Approximate values from a learned model for materials that may not exist

Q: What does ML-r2SCAN+rVV10 give for AgCl8H2Ru in P-1?
A: The average lattice thermal conductivity κL at room temperature without isotope scattering (Boltzmann transport equation, r2SCAN) is 1.0 W m⁻¹ K⁻¹.

Task: estimate the ML-DFT (r2SCAN) result for LiZn2V3O8 in P63/m.
Answer: average lattice thermal conductivity κL at room temperature without isotope scattering (Boltzmann transport equation, r2SCAN) 8 W m⁻¹ K⁻¹

Task: estimate the ML-DFT (r2SCAN) result for BaCa2S3 in P4/mbm (temperature: 300 K).
Answer: isotopically pure lattice thermal conductivity 4 W m⁻¹ K⁻¹

Q: What does ML-DFT (r2SCAN) give for BaFe4O7 in C2/c (temperature: 300)?
A: The average lattice thermal conductivity κL at room temperature without isotope scattering (Boltzmann transport equation, r2SCAN) is 4 W m⁻¹ K⁻¹.

Q: What does ML-DFT (r2SCAN) give for Pb3SeO2 in Cc?
A: The average lattice thermal conductivity κL at room temperature without isotope scattering (Boltzmann transport equation, r2SCAN) is 0.9 W m⁻¹ K⁻¹.

Q: What does ML-DFT (r2SCAN) give for Ca3HfTiSnN6 in P-1 (at 300 K)?
A: The isotopically pure lattice thermal conductivity is 5 W m⁻¹ K⁻¹.

Q: What does ML-r2SCAN+U give for LiFeSiO4 in Pc (at 300 K)?
A: The isotopically pure lattice thermal conductivity is 8 W m⁻¹ K⁻¹.

Q: What does ML-DFT (r2SCAN) give for Be2O5Te in C2/c?
A: The average lattice thermal conductivity κL at room temperature without isotope scattering (Boltzmann transport equation, r2SCAN) is 18 W m⁻¹ K⁻¹.